Formula & Space group & Case & Functional & Remark & Result \\
\hline
La6InSe2Co3 & F-43m & - & ML-r²SCAN+rVV10 & - & bulk modulus 59 GPa \\
W$_6$FeGa & Amm2 & - & ML-r2SCAN & - & estimated band gap 0.00 eV \\
C12H8O3S & P-1 & O migration by the vacancy mechanism, charge: -2, path: the easiest & ML-HSE06 on a learned potential's paths & - & migration barrier E$_m$ 1.04 eV \\
MgIrCu & Imma & (110) surface & ML-r2SCAN & - & E$_{surf}$ 1.70 J m-2 \\
MoSiO5 & I4mm & Mn on Si's site, in the growth that favours it most & ML-r²SCAN with HSE06 band edges & further charges may be stable & energy of defect formation with the Fermi level at the gap centre 0.84 eV \\
InGaP$_2$ (100) (P$\bar{4}$m2) [zincblende (110)]/TiO$_2$ (101) (I4$_1$/amd) junction & - & - & ML-r²SCAN+rVV10 with HSE06 band edges & - & valence band step from TiO$_2$ to InGaP$_2$ 2.89 eV \\
Rb2ZrSi6O15 & Cc & - & ML-HSE06 & - & estimated band gap 6.79 eV \\
Tl$_3$BiBr$_6$(102) surface & P2$_1$/c & - & ML-r2SCAN & - & ionisation energy 6.35 eV \\
As (01$\bar{1}$2)–single-layer ZrS$_2$ interface & - & - & ML-r²SCAN+rVV10 & - & rigid work of separation 0.36 J m-2 \\
Mn$_4$B$_6$O$_{13}$ & I$\bar{4}$3m & - & ML-r²SCAN+U & - & hole eff. mass 13.0 m_e \\
a-N$_{21}$Ta$_{79}$ & - & - & ML-r2SCAN & a learned potential made the glass & per-atom formation energy -0.34 eV atom⁻¹ \\
B$_{16}$Fe$_{81}$Ta$_3$ metallic glass & - & - & ML-r2SCAN & a learned potential made the glass; the modulus is about 15% above a fully relaxed glass's & Young modulus 166 GPa \\
Ba2IrGa3 & P63/mmc & - & ML-r2SCAN & - & electrical resistivity at 300 K 74 micro-ohm cm \\
LaAg$_{35}$ & P$\bar{6}$m2 & - & ML-r2SCAN & - & E$_{form}$ 0.00 eV atom⁻¹ \\
a-Ge$_2$S$_{13}$Se$_{85}$ & - & - & ML-r²SCAN+rVV10 & a learned potential made the glass & per-atom formation energy 0.09 eV atom⁻¹ \\
BaAu2SnO4 & I-4m2 & (100) surface, from the bulk band edges & ML-HSE06 & - & ionisation energy 5.29 eV \\
a-In$_{24}$Se$_{64}$Te$_{12}$ & - & - & ML-r2SCAN & a learned potential made the glass & static dielectric constant ε$_0$ 20.0 \\
Pb(001) on IrSi(010) (MnP structure) & - & - & ML-r²SCAN+rVV10 & this method failed a lab check & interface separation energy 1.76 J m-2 \\
Cu(111) on ScPO4(100) (zircon structure) & - & - & ML-r²SCAN+rVV10 with HSE06 band edges & - & n-type Schottky barrier height 2.10 eV \\
N9H10RhO9 & P-1 & - & ML-r²SCAN+U+rVV10 & - & hole eff. mass 8.9 m_e \\
R-3c AlF3(01-12) on Fddd Sc2Se3(001) & - & - & ML-r²SCAN+rVV10 with HSE06 band edges & - & valence band step from Sc$_2$Se$_3$ to AlF$_3$ -6.53 eV \\
C$_{16}$H$_{11}$IO$_3$ & P$\bar{1}$ & - & ML-r²SCAN+rVV10 & - & E$_{form}$ -0.12 eV atom⁻¹ \\
β-Al0.5In0.25Ga1.25O3/β-Al0.25Lu1.75O3 on β-Al0.5Ga1.5O3(010) & - & - & an ML model of a dielectric-dependent hybrid + SOC & this method failed a lab check & conduction band step from β-Al$_{0.5}$In$_{0.25}$Ga$_{1.25}$O$_3$ to β-Al$_{0.25}$Lu$_{1.75}$O$_3$ 1.46 eV \\
a-Sb$_{28}$Se$_{56}$Te$_{16}$ & - & - & ML-HSE06 & a learned potential made the glass & estimated bandgap without tail states 1.33 eV \\